A fitted model's guesses (not simulated directly)

When Mg2MnV2Ni15 in Amm2 is calculated with ML-DFT-r2SCAN, the d ln μ/d ln V of the magnetic moment μ is 1.0.